SrTiO3/CaTi0.75Sn0.25O3 interface grown on LaGaO3(001) / an ML model of a dielectric-dependent hybrid with spin–orbit coupling (remark: this method failed a lab check) / electron barrier from the first layer into the second 0.28 eV
PbSnO3/BaTiO3 interface grown on AgNbO3(001) / an ML model of a dielectric-dependent hybrid with spin–orbit coupling (remark: this method failed a lab check) / electron barrier from the first layer into the second -0.24 eV
NaSb0.75Ta0.25O3/Y0.5La0.5ScO3 interface grown on KTaO3(001) / an ML model of a dielectric-dependent hybrid with spin–orbit coupling (remark: this method failed a lab check) / electron barrier from the first layer into the second 3.16 eV
β-AlIn0.5Ga0.5O3/β-Al1.5Ga0.5O3 on β-Ga2O3(−201) / an ML model of a dielectric-dependent hybrid with spin–orbit coupling (remark: this method failed a lab check) / electron barrier from the first layer into the second 0.92 eV
β-AlGaO3/β-In0.5Al1.5O3 interface grown on β-Ga2O3(010) / an ML model of a dielectric-dependent hybrid with spin–orbit coupling (remark: this method failed a lab check) / electron barrier from the first layer into the second -0.29 eV
SrTiO3/SrSnO3 on PrScO3(001) / an ML model of a dielectric-dependent hybrid with spin–orbit coupling (remark: this method failed a lab check) / electron barrier from the first layer into the second 0.02 eV
La0.5Y0.5Al0.5In0.5O3/BiAlO3 interface grown on KTa0.5Nb0.5O3(001) / an ML model of a dielectric-dependent hybrid with spin–orbit coupling (remark: this method failed a lab check) / electron barrier from the first layer into the second -2.59 eV
Ag0.5K0.5TaO3/SrSnO3 interface grown on SrTiO3(001) / an ML model of a dielectric-dependent hybrid with spin–orbit coupling (remark: this method failed a lab check) / electron barrier from the first layer into the second 0.32 eV
β-Ga1.75In0.25O3/β-AlGaO3 interface grown on β-Al0.5Ga1.5O3(001) / an ML model of a dielectric-dependent hybrid with spin–orbit coupling (remark: this method failed a lab check) / electron barrier from the first layer into the second 1.14 eV
β-Ga1.5Al0.5O3/β-Ga0.75Al1.25O3 interface grown on β-AlGaO3(−201) / an ML model of a dielectric-dependent hybrid with spin–orbit coupling (remark: this method failed a lab check) / electron barrier from the first layer into the second 0.73 eV
LaLu0.75Al0.25O3/KNbO3 interface grown on NaTaO3(001) / an ML model of a dielectric-dependent hybrid with spin–orbit coupling (remark: this method failed a lab check) / electron barrier from the first layer into the second -3.95 eV
β-AlGa0.75In0.25O3/β-In0.5Al0.5GaO3 interface grown on β-AlGaO3(010) / an ML model of a dielectric-dependent hybrid with spin–orbit coupling (remark: this method failed a lab check) / electron barrier from the first layer into the second -0.80 eV